{"formula": "In in an hcp Co matrix (T = 550 K)", "xc": "ML-r²SCAN", "intergranular segregation free energy [eV]": -0.59}
{"formula": "rhombohedral rubidium cadmium copper chloride Rb2CdCuCl6", "sg": "R3m", "xc": "ML-r2SCAN+U+rVV10", "estimated E_g [eV]": 0.77}
{"formula": "monoclinic Tl2SiTe2Se", "sg": "P2_1/c", "xc": "ML-HSE", "estimated E_g [eV]": 1.45}
{"formula": "FrS", "sg": "Pnnm", "xc": "ML-r2SCAN+rVV10", "directionally averaged lattice thermal conductivity κ_l at 300 K for a monoisotopic composition (Peierls–Boltzmann equation, r2SCAN) [W/m-K]": 0.69}
{"formula": "AlGaN (56.25% Al)/In0.125Al0.4375Ga0.4375N heterojunction, (10−10) orientation, at the in-plane lattice constant of Al0.3125Ga0.6875N", "xc": "ML-HSE06 with spin–orbit coupling", "remark": "this method failed a lab check", "valence band discontinuity ΔE_v (positive if higher in Al0.5625Ga0.4375N) [eV]": -0.27}
{"formula": "NaPdGaO4", "sg": "Imma", "case": "(110) surface, from the bulk band edges", "xc": "ML-HSE", "ionization potential [eV]": 6.29}
{"formula": "amorphous Si–C–N–H (29 at.% Si, 27 at.% C, 40 at.% N and 4 at.% H, density 2.540 g/cm³)", "xc": "ML-r²SCAN", "remark": "a learned potential made the glass", "static relative permittivity ε_r": 8.4}
{"formula": "Sc4Se3Te", "sg": "Cmmm", "xc": "ML-r2SCAN+rVV10", "E_f [eV atom⁻¹]": -1.71}